| Crystal | Symmetry | Theory | Intrinsic resistivity at 300 K [uOhm cm] |
|---|---|---|---|
| Ta20Ti2Ga12SiC3 | P63/mmc | ML-r2SCAN | 83 |
| RuCu | Pm$\bar{3}$m, cubic | ML-r2SCAN | 11.9 |
| Ta3Mo | P4/mmm | ML-r2SCAN | 11.9 |
| TaTi$_2$VB$_2$ | P4/mmm, tetragonal | ML-r2SCAN | 30.8 |
| Co$_3$OP | R3c, rhombohedral | ML-r2SCAN | 69 |
| CaY$_3$Ni$_8$ | R3m, rhombohedral | ML-r2SCAN | 30.3 |
| Sc$_6$Ag$_3$SnPt$_2$ | P$\bar{3}$m1, trigonal | ML-PBEsol+SOC | 54 |
| Mg$_3$Bi$_4$O | R$\bar{3}$m, rhombohedral | ML-r2SCAN | 50 |